Values estimated by a neural network for known or invented materials

According to ML-r2SCAN, hexagonal Sc3MgCu2Al3 [P-62m] has an estimated band gap of 0.0 eV.
At the ML-r2SCAN level, tetragonal potassium borohydride shows an energy of formation of -0.4 eV/atom.
At the ML-r2SCAN+rVV10 level, monoclinic PtIn7As8S32 [C2] (evaluated at temperature T = 300 K) shows an isotopically pure lattice thermal conductivity of 0.9 W/(m K).
According to an ML model of a learned potential, amorphous As71Mg12Ti10Al7 oxide has a density of 3.5 g/cm³.
According to ML-r2SCAN, hexagonal KSrI2F [P-62c] has a mean electron mass of 0.4 m_e.
According to ML-r2SCAN+rVV10 with HSE06 band edges, Pnna BiNbO4(010) on Fm-3m CdO(100) has a valence offset (film less substrate) of -0.6 eV.
According to ML-r2SCAN and r2SCAN+rVV10, orthorhombic Ag2GeSe2O [Cmc2_1] has a static permittivity of 12.
At the ML-r2SCAN level, tetragonal Ba3Y9ZrBi3Te10 [P4/mmm] shows an estimated band gap of 0.0 eV.
At the ML-r2SCAN level, Sr3Ga2N4 [Pm-3m] shows a static permittivity of 23.
At the ML-r2SCAN+rVV10 level, glassy HfBAlOx (Hf:B:Al = 75:19:6) (remark: a learned potential made the glass) shows a formation energy of -3.5 eV/atom.
At the ML-RPBE level, tetragonal PrCu5Pt2 (114) [I4/mmm] shows an adsorption energy of H by RPBE of -0.4 eV.
At the ML-r2SCAN level, Hf3Ta2C5 [R-3m] shows a bulk modulus of 286 GPa.
At the ML-r2SCAN level, a film of AuCu3 on ZnS (110) shows an interface energy of 1.1 J/m².
According to ML-r2SCAN+rVV10 with HSE06 band edges, the tetragonal WSi2 (101)/tetragonal BaSrTi2O6 (100) [perovskite (110)] contact (remark: this method failed a lab check) has an electron barrier of 0.0 eV.
At the ML-r2SCAN+rVV10 level, tetragonal Sm2Ti2O5S2 [I4/mmm] (remark: 4f levels left out) shows an estimated band gap of 1.2 eV.
At the ML-r2SCAN+rVV10 level, monoclinic RbGaRe2Br7Cl4 [C2/m] shows a hole mass of 8 m_e.
According to ML-r2SCAN+rVV10 with HSE06 band edges, a tetragonal Sr4P2O (001)/tetragonal MnO2 (100) junction has a valence offset (film less substrate) of 1.3 eV.
At the ML-r2SCAN level, tetragonal Ca2Pd3IrAl4 [I4/mmm] shows a bulk modulus of 99 GPa.
According to ML-HSE06 with spin–orbit coupling, the junction between In0.75Ga0.25As and Al0.1875Ga0.8125Sb, strained to In0.5625Ga0.4375As (110) (remark: this method failed a lab check) has a hole barrier from the first layer into the second of -0.7 eV.
At the ML-r2SCAN+rVV10 level, hexagonal BaAg2SiTe2S2 [P6_3/mmc] (evaluated at temperature T = 300 K) shows an isotopically pure lattice thermal conductivity of 0.5 W/(m K).
According to ML-r2SCAN+rVV10, K6Lu2Sc4Sb6S3 [I-4m2] has an estimated band gap of 0.6 eV.
According to ML-r2SCAN, Y2Pa2O7F2 [C2/m] has an electronic permittivity of 4.3.
According to ML-r2SCAN, tetragonal Co2TaO5N (103) [I4_1md] has a surface energy of 0.8 J/m2.
At the ML-r2SCAN level, a neutral vacancy on the Se sublattice in cubic tin diselenide [Fd-3m] (selenium-rich environment) shows a defect formation energy of 1.7 eV.
At the ML-r2SCAN level, Ca and Ba on each other's sites in BaCaSi [Pnn2] (charge: 0) shows an energy to exchange two nearby atoms of 0.2 eV.
According to ML-r2SCAN, triclinic CaDy16ZrTe9S18 [P1] (remark: 4f levels left out) has an estimated band gap of 1.5 eV.
According to ML-HSE06, tetragonal Na3CaScF8 (100) [P4/nmm] (from the bulk band edges) has an ionization energy of 8.8 eV.
At the ML-r2SCAN level, amorphous Ga90Ta10 oxide (remark: a learned potential made the glass) shows an estimated gap with tail states of 3.3 eV.
According to an ML model of a dielectric-dependent hybrid with spin–orbit coupling, the junction between SrZr0.75Sn0.25O3 and KTa0.5Sb0.5O3, strained to SrZr0.5Ti0.5O3 (001) (remark: this method failed a lab check) has an electron barrier from the first layer into the second of -1.5 eV.
At the ML-HSE06 level, triclinic Zn2ScAlS5 (110) [P1] (from the bulk band edges) shows an ionization energy of 6.8 eV.
According to ML-r2SCAN+rVV10, V2GeS2 [P63/mmc] has an estimated band gap of 0.0 eV.
At the ML-r2SCAN level, monoclinic Ag2Ti4O9 [C2/m] (remark: without LO-TO splitting) shows a top optical phonon of 883 cm-1.